Neural-network predictions (not calculations).

Calculations on Pm-3m LaZn(110) on Cm InGa3N4(010) [wurtzite (11-20)] with ML-r2SCAN+rVV10 with HSE06 band edges (remark: this method failed a lab check) yield a φBn of 0.36 eV.
Calculations on a Ni₃Ge(100) contact on PbSe(110) with ML-r2SCAN+rVV10 with HSE06 band edges (remark: this method failed a lab check) yield a φBn of -0.22 eV.
With ML-r2SCAN+rVV10 with HSE06 band edges, we obtain for P-3m1 PtSe2(0001) on R3m Sb2TeSe2(0001) (remark: this method failed a lab check) a φBn of 0.16 eV.
Calculations on an A15 W(110) contact on ScTaO₄(110) with ML-r2SCAN+rVV10 with HSE06 band edges (remark: this method failed a lab check) yield a φBn of 1.49 eV.
Calculations on a Nb₂B₃(010) contact on GaF₃(10-14) with ML-r2SCAN+rVV10 with HSE06 band edges (remark: this method failed a lab check) yield a φBn of 1.63 eV.
Calculations on a NbP(101) contact on SnO₂(100) with ML-r2SCAN+rVV10 with HSE06 band edges (remark: this method failed a lab check) yield a φBn of -0.42 eV.
Calculations on I4/mcm W5Si3(101) on R-3c Al2O3(01-12) with ML-r2SCAN+rVV10 with HSE06 band edges (remark: this method failed a lab check) yield a φBn of 3.69 eV.
Calculations on P63/mcm Zr5Si3(10-10) on R-3m CuGaO2(01-12) with ML-r2SCAN+rVV10 with HSE06 band edges (remark: this method failed a lab check) yield a φBn of 0.72 eV.
Calculations on a TaRu(101) contact on Ge(111) with ML-r2SCAN+rVV10 with HSE06 band edges (remark: this method failed a lab check) yield a φBn of 0.62 eV.
Calculations on a LiZn(111) contact on rhombohedral Al₂O₃(0001) with ML-r2SCAN+rVV10 with HSE06 band edges (remark: this method failed a lab check) yield a φBn of 3.59 eV.
Calculations on a Pd(111) contact on Si(110) with ML-r2SCAN+rVV10 with HSE06 band edges (remark: this method failed a lab check) yield a φBn of 0.64 eV.
With ML-r2SCAN+rVV10 with HSE06 band edges, we obtain for a SrMg(100) contact on AlInP₂(112) [zincblende (110)] (remark: this method failed a lab check) a φBn of 0.87 eV.
With ML-r2SCAN+rVV10 with HSE06 band edges, we obtain for an Os(10-11) contact on NaInSe₂(10-14) (remark: this method failed a lab check) a φBn of -0.09 eV.
With ML-r2SCAN+rVV10 with HSE06 band edges, we obtain for a Ru(10-10) contact on BiF₃(100) (remark: this method failed a lab check) a φBn of 2.08 eV.
With ML-r2SCAN+rVV10 with HSE06 band edges, we obtain for a Co₂FeAl(111) contact on InGaAs₂(001) [zincblende (100)] (remark: this method failed a lab check) a φBn of 0.10 eV.
Calculations on a Tm(0001) contact on Ca₃PN(100) with ML-r2SCAN+rVV10 with HSE06 band edges (remark: this method failed a lab check; 4f levels left out) yield a φBn of 0.71 eV.
Calculations on a NbSi₂(10-10) contact on CdTe(110) with ML-r2SCAN+rVV10 with HSE06 band edges (remark: this method failed a lab check) yield a φBn of 0.27 eV.
With ML-r2SCAN+rVV10 with HSE06 band edges, we obtain for a MgAg(110) contact on Ca₃V₂O₈(201) (remark: this method failed a lab check) a φBn of 0.55 eV.
With ML-r2SCAN+rVV10 with HSE06 band edges, we obtain for P6/mmm YSi2(10-11) on P-3m1 MgBr2(0001), fit 2 (remark: this method failed a lab check) a φBn of 1.26 eV.
With ML-r2SCAN+rVV10 with HSE06 band edges, we obtain for a CoPt(001) contact on GaGeTe(0001) (remark: this method failed a lab check) a φBn of 0.47 eV.
With ML-r2SCAN+rVV10 with HSE06 band edges, we obtain for a TaC(100) contact on KBrO₃(11-20) (remark: this method failed a lab check) a φBn of 1.45 eV.
With ML-r2SCAN+rVV10 with HSE06 band edges, we obtain for I4/mmm NbGa3(001) on Fm-3m SrS(100) (remark: this method failed a lab check) a φBn of 0.93 eV.
Calculations on a Co₂AlSi₂(0001) contact on CdP₂(100) with ML-r2SCAN+rVV10 with HSE06 band edges (remark: this method failed a lab check) yield a φBn of 1.06 eV.
Calculations on Cmc21 WP2(111) on F-43m ZnSe(110) with ML-r2SCAN+rVV10 with HSE06 band edges (remark: this method failed a lab check) yield a φBn of 0.96 eV.